Values estimated by a neural network for real and hypothetical materials:

When the (0001) surface plane of lanthanum diantimonide (LaSb2) [P6/mmm, No. 191] is calculated with ML-r²SCAN, the surface energy is 0.56 J m⁻².

We ran ML-HSE06 + spin-orbit coupling on CdS0.375Se0.625/Al0.4375Ga0.5625As0.25Sb0.75 on InP(001) (remark: this method failed a lab check) and found that its valence band offset ΔE_v (positive if lower in Al0.4375Ga0.5625As0.25Sb0.75) is -1.45 eV.